Neither calculated nor measured, every value below is a machine-learned model's estimate of what the named method would find. Some random noise has been added.

The pair binding energy (neutral charge states, negative if unbound) that ML-HSE06 assigns to a complex of one Cl atom in an interstitial position and substitutional Se on the O site at nearest-neighbour separation in α-Al2O3 is 0.69 eV.
We consider the Ge monovacancy and Y substituting for Ge in adjacent positions in the GeO2 (P3121) lattice (remark: all defects neutral), for which the ML-HSE06 pairwise binding energy is about 3.7 eV.
For a defect pair in θ-Al2O3 with the Ag interstitial next to a single Bi atom replacing O, the ML-HSE06 defect-pair binding energy (all species neutral, positive for attraction) is 2.9 eV.
Property: pair binding energy (energy of the isolated neutral defects minus that of the neutral pair); system: vanadium on the Hf sublattice immediately neighbouring the Fe_i defect in monoclinic HfO2; ML-HSE06 value: 2.5 eV.
The ML-HSE06 number for the association energy (energy released on pairing, with all species neutral) of Ti at an interstitial site with a single Pt interstitial as its nearest neighbour in β-Ga2O3 is about 0.74 eV.
The ML-HSE06 number for the neutral binding energy (referenced to the two isolated neutral defects, positive if pairing is favoured) of zinc-blende AlAs with Ga substituting for Al sitting right next to H substituting for As is 0.41 eV.
The table lists the ML-HSE06 complex binding energy (sum of the two neutral formation energies minus that of the neutral pair) for one Fe atom in place of a host C atom and the Sc_i defect in adjacent positions in the C lattice as about 4.3 eV.
Here the defect-defect binding energy for the nearest-neighbour configuration of substitutional H on the S site and substitutional Re on the Mo site in monolayer MoS2 (remark: all defects neutral) is given by ML-HSE06 as 0.9 eV.
Entry for substitutional Co on the Te site paired with substitutional F on the Mo site at nearest-neighbour distance in monolayer MoTe2: ML-HSE06 pair binding energy (neutral charge states, negative if unbound) = 3.18 eV.
System: Sc2O3 with the O vacancy sitting right next to a single La atom replacing Sc; functional: ML-HSE06; neutral-state binding energy: 0.4 eV.
The value we adopt for the ML-HSE06 neutral complex binding energy of anatase TiO2 containing Al substituting for Ti and C substituting for Ti as nearest neighbours is 0.5 eV.
System: substitutional W on the Zn site and the Fe_i defect side by side in zinc-blende ZnS; functional: ML-HSE06; pairing energy (isolated neutral defects minus neutral pair, positive if bound): 2.8 eV.
ML-HSE06 pair dissociation energy (energy needed to split the neutral pair into isolated neutral defects) for a vacant O site next to Cl on the O sublattice in CeO2 (Fm-3m): 0.1 eV.
The binding energy (separated minus paired, all defects neutral) that ML-HSE06 assigns to an interstitial N atom next to As on the O sublattice in ZrO2 is 3.07 eV.
The ML-HSE06 functional places the pair binding strength (energy by which the neutral pair lies below its separate neutral constituents) for an interstitial Au atom and C on the Ga sublattice side by side in GaAs at 1.9 eV.
The entry for a pair of adjacent defects in rutile SnO2 comprising the O interstitial and Co on the Sn sublattice records the ML-HSE06 association energy (energy released on pairing, with all species neutral) as 1.04 eV.
